compound & symmetry & system & theory & migration barrier Em [eV] \\
\hline
ScGe & Fm-3m & Ge migration by the vacancy mechanism, path: the easiest & ML-r2SCAN on a learned potential's paths & 0.7 \\
Ru3AlBa3O12 & P-31m, No. 162 & interstitial Ba diffusion, ion charge: 2, path: the easiest & ML-HSE06 on a learned potential's paths & 0.8 \\
TeV2O6 & C2/c & O migration by the vacancy mechanism, charge: -2, path: the easiest & ML-r2SCAN on a learned potential's paths & 0.6 \\
Ag3SbS4 & P-43n, No. 218 & Ag vacancy (Vac_Ag) diffusion, ion charge: 1, path: the easiest & ML-r2SCAN on a learned potential's paths & 0.3 \\
Bi2Te3 & Pnma, No. 62 & Te vacancy (Vac_Te) diffusion, ion charge: -2, path: the easiest & ML-HSE06 on a learned potential's paths & 0.7 \\
MnZn & P63/mmc & Mn migration by the interstitial mechanism, path: the easiest & ML-r2SCAN on a learned potential's paths & 0.4 \\
Rh2YGe2 & I4/mmm, No. 139 & Y vacancy (Vac_Y) diffusion, path: the easiest & ML-r2SCAN on a learned potential's paths & 3.3 \\
InPtNa2 & F-43m, No. 216 & Pt vacancy (Vac_Pt) diffusion, path: the easiest & ML-r2SCAN on a learned potential's paths & 1.4 \\